Within an ML model of the study of adsorption in HSE06 (starting from r2SCAN+rVV10's structures), the (110) surface of Fe5Sb4 in I4/mmm is found to have an energy of oxygen adsorption with the Heyd–Scuseria–Ernzerhof (HSE06) functional of 0.58 eV. amorphous SiO2/HfO2 with a mixed-oxide dipole layer (50% Li, 50% Th) was studied in ML-r²SCAN (remark: a learned potential made the glass; this method failed a lab check; the HfO2 is largely crystalline), where its threshold voltage shift ΔV_th equals -0.705 V.